Throughout this document, values are a machine-learned model's estimates of what the named functional would produce, not calculations or measurements. Some random noise has been added.

ML-HSE06 puts the binding energy (positive if they attract) (between neutral defects) for the Ag–Cd complex (Ag_i–Cd_Ge) in zinc blende Si0.5Ge0.5 (ordered mixed crystal) at about 1.86 eV.
The ML-HSE06 functional places the neutral-interstitial binding energy for the Na interstitial added to a cluster of two C substituted next to a vacancy in diamond cubic Si (Fd-3m) at 4.1 eV.
Turning to the complex formed by vanadium substituting for germanium and manganese substituting for silicon in zinc blende GeSi (alloy with ordered site occupancy), the ML-HSE06 complex binding energy (positive means attraction) for neutral defects amounts to 2.9 eV.
ML-HSE06 predicts the binding energy (neutral pair from neutral constituents, energy released on pairing) for Ag on Si's site next to interstitial Ru in zinc-blende SiGe (F-43m, an ordered alloy) to be 1.7 eV.
For a system consisting of interstitial Ni adjacent to substitutional Cu in diamond-cubic germanium, the ML-HSE06 association energy (neutral pair from neutral constituents, positive if bound) is 1.5 eV.
The binding energy E$_{b}$ (neutral pair from neutral constituents, positive means attraction) obtained with ML-HSE06 for Al on Ge's site next to B on Ge's site in zinc-blende SiGe (F-43m, an ordered alloy) is 0.0 eV.
Turning to the defect in diamond-cubic Ge (Fd-3m) made by adding Al at an interstitial site to a vacant site bordered by two Sn in substitutional positions, the ML-HSE06 capture energy (drop in energy on adding one neutral interstitial to the neutral cluster) amounts to 4.4 eV.
Note that the ML-HSE06 E_bind for neutral pair from neutral constituents (> 0 is attractive) for a complex of Ca on the Ge site and Sb on the Si site in zinc blende Si₀.₅Ge₀.₅ (F4̄3m, ordered mixed crystal) is 1.6 eV.
For the binding energy of the complex (energy cost of separating the pair) for neutral pair from neutral constituents for Si on a lattice site complexed with As on a lattice site in Ge (germanium), the ML-HSE06 value is 0.2 eV.
[ML-HSE06] The complex binding energy for neutral pair from neutral constituents (positive = bound) for the (As_Si + As_Si) complex in zinc-blende SiGe (an ordered alloy) is 0.42 eV.
For the defect in diamond-cubic germanium (Fd-3m, no. 227) made by adding one Ru atom in an interstitial position to the vacancy-dopant cluster Zn4V (remark: all defects neutral), the interstitial trapping energy expected from ML-HSE06 is 2.21 eV.
In the ML-HSE06 description of the (Sn_Si–Sc_Ge) defect complex in zinc-blende SiGe (alloy with ordered site occupancy), the pairing energy for neutral pair from neutral constituents (positive if bound) is 0.37 eV.
